Neither calculated nor measured, every value below is a machine-learned model's estimate of what the named method would find. Some random noise has been added.

Entry for one In atom in place of a host Ge atom paired with a substitutional F atom at nearest-neighbour distance in Ge (Fd-3m): ML-predicted HSE06 binding energy (cost of moving the two defects far apart, all species neutral) = 1.5 eV.
ML-predicted HSE06 puts the association energy (energy released on pairing, with all species neutral) for a single Pd interstitial next to an extra Pt atom between lattice sites in 4H-SiC at 3.5 eV.
Modelling one Mo atom in an interstitial position trapped by the dopant-decorated vacancy AlV in germanium with ML-predicted HSE06, one finds that the sequential binding energy (energy with which the preformed neutral cluster holds one further neutral interstitial) is about 2.1 eV.
Estimated relaxed film-substrate work of separation for Au(001) deposited over Al at 4.2 atoms per nm² on YF3(111) (β-YF3 structure) (remark: this method failed a lab check: a work of adhesion's change between two substrates) (ML-predicted r2SCAN+rVV10): 0.98 J/m².
The association energy (energy released on pairing, with all species neutral) obtained with ML-predicted HSE06 for the first-neighbour pair formed by Mg on the Ge sublattice and Pd on the Si sublattice in SiGe, ordered as zinc blende (the real alloy is random) is 1.45 eV.
ML-predicted HSE06 | the nearest-neighbour pair of interstitial Al and Sr occupying one W site in WSe2 (P63/mmc) | pair binding strength (energy by which the neutral pair lies below its separate neutral constituents) | about 2.3 eV
When a single Bi atom replacing Si at the boundary between Si(110) and a film of Nb (remark: an idealized interface) is treated with ML-predicted r2SCAN, the interfacial segregation energy (energy at the preferred interface site, taking the semiconductor interior as zero) is -0.95 eV.
Question: For the Sb(0001)/rock salt-type NaCl(001) junction incorporating Cl at a coverage of 1 ML (remark: not checked against measurements), what is the relaxed adhesion energy (work per area to split the interface, minimized over which surface keeps the impurity) in ML-predicted r2SCAN? Answer: 0.1 J/m².
ML-predicted HSE06 binding energy (energy released when two neutral defects form a neutral pair) for the Re-on-Zn substitution and substitutional As on the Zn site side by side in ZnO (P63mc): about 1.3 eV.
Going by ML-predicted HSE06, the binding energy (energy released when two neutral defects form a neutral pair) for a complex of an extra Nb atom between lattice sites and a single Hf interstitial at nearest-neighbour separation in germanium should be 1.6 eV.
The binding energy (energy released when two neutral defects form a neutral pair) for Sb at a site normally held by Zr and Ni substituting for Zr on neighbouring sites in ZrO2 (P21/c), according to ML-predicted HSE06, is 4.41 eV.
Q: What is the ML-predicted r2SCAN+rVV10 relaxed separation energy per unit area for Ta(110) in contact with δ-MoN-type MoN(10-10) across an interface containing an amount of N equivalent to 0.33 ML (remark: this method has passed no lab check, and failed one on pairs that react)? A: 2.4 J/m².
